# Values estimated by a neural network for real and hypothetical materials

ML-DFT (PBEsol) gives the (0001) surface of MgV3 (R-3m) a surface energy of 1.11 J m-2.
ML-DFT (r2SCAN) predicts that the (101) surface plane of ZrAgHg (Pnma, No. 62) has a surface energy of 1.17 J m-2.
ML-r2SCAN+rVV10 predicts that the (110) surface of LiCaZnGaTe4 (I-4) has a surface energy of 0.42 J m-2.
ML-DFT (r2SCAN) gives the (112̄) surface plane of GaTi₂SiN₅ (C2/c, No. 15) a surface energy of 1.46 J m-2.